| Crystal | Symmetry | Functional | Result |
|---|---|---|---|
| PaCsNa2O4 | P2/m | ML-DFT-r2SCAN | mean atomic volume 17.1 Å³/atom |
| scandium(III) sulfide | Cmc21 | ML-r2SCAN+rVV10 and r2SCAN | strongest infrared line wavenumber 248 cm-1 |